Rb₂RhF₈ (space group C2/m, no. 12) was studied in ML-r2SCAN, where its compression modulus equals 18.2 GPa.
Tb₁₄Sc₄Zn₈S₂O₇ (space group R3m, no. 160) was studied in ML-r2SCAN, where its compression modulus equals 90 GPa.
Within ML-r2SCAN, LaInN₂ (space group R3̄m, no. 166) is found to have a compression modulus of 145 GPa.
Within ML-r²SCAN+U, YV₂FeO₇ (space group Ama2, no. 40) is found to have a compression modulus of 151 GPa.